crystal & space group & method & effective mass of electrons [m_e] \\
\hline
monoclinic As₂Se₅ & C2/c & ML-r²SCAN+rVV10 & 0.67 \\
tetragonal AlLiS₄Sn & I4̄ & ML-r²SCAN & 0.69 \\
monoclinic Br₆CeCs₂Li & C2 & ML-r²SCAN+U & 48 \\
tetragonal N₂NaSb & I4̄2d & ML-r²SCAN+rVV10 & 0.276 \\
monoclinic Ca₂GeI₂N₂ & C2/m & ML-r²SCAN+rVV10 & 0.57 \\
triclinic CdCl₆CrRb₂ & P1̄ & ML-r²SCAN+U+rVV10 & 1.45 \\
tetragonal BeCl₄K₂ & I4̄2m & ML-r²SCAN+rVV10 & 0.44 \\
tetragonal NbO₄Yb & P4/nbm & ML-r²SCAN & 31 \\
trigonal F₆LiSrTl & P312 & ML-r²SCAN & 0.90 \\
orthorhombic I₄SrZn & Pnma & ML-r²SCAN+rVV10 & 0.68 \\
Mg2FeSe3 & C2/m & ML-r²SCAN+U & 5.2 \\
triclinic CdH₂₂N₈O₆S₂₀ & P1̄ & ML-r²SCAN+rVV10 & 7.6 \\
ZnSiO3 & Pbca & ML-r²SCAN & 0.42 \\
orthorhombic Ag₂CaF₁₂ & P222₁ & ML-r²SCAN+rVV10 & 3.8 \\
cubic As₃Ga₄P & P4̄3m & ML-r²SCAN & 0.092 \\
trigonal Al₄BaCaO₈ & P3̄1m & ML-r²SCAN & 0.42 \\
PdF4 & Pnma & ML-r²SCAN+U+rVV10 & 3.8 \\
monoclinic AlNbO₄ & P2/c & ML-r²SCAN & 1.84 \\
NaRa4Fe3N6 & Im-3m & ML-r²SCAN & 1.54 \\
monoclinic BiCNa₂O₇P & P2₁/m & ML-r²SCAN & 1.31 \\
TlLaS2 & P63/mmc & ML-r²SCAN & 1.37 \\
orthorhombic PbSc₂Se₄ & Pnma & ML-r²SCAN+rVV10 & 0.93 \\
triclinic Ga₅GeSb₃Te & P1 & ML-r²SCAN+rVV10 & 0.056 \\
monoclinic AlAu₂Bi₅Gd₂O₁₅ & P2/m & ML-r²SCAN & 0.82 \\
K4TiBTe2S3 & Immm & ML-r²SCAN & 2.72 \\
K2NaAlP2 & Ibam & ML-r²SCAN+rVV10 & 0.42 \\
PbLa2Br8 & C2/m & ML-r²SCAN+rVV10 & 4.1 \\
orthorhombic FeGeHO₄ & Imma & ML-r²SCAN+U & 9.0 \\
triclinic BiCsO₈S₂ & P1̄ & ML-r²SCAN & 2.12 \\
monoclinic C₇H₄Ag₃O₅P & P2₁/c & ML-r²SCAN+rVV10 & 1.98 \\
tetragonal Al₆In₈P₁₆SiZn & P4̄ & ML-r²SCAN+rVV10 & 0.34 \\
triclinic MoO₈RbVZn₂ & P1̄ & ML-r²SCAN & 13.7 \\